ML-r2SCAN gives orthorhombic barium monosilicide in #62 a net magnetic moment of 0.00 μB/atom.

ML-r2SCAN+rVV10 predicts that orthorhombic calcium thorium sulfide Ca2ThS4 in #65 has a net magnetic moment of 0.00 μB/atom.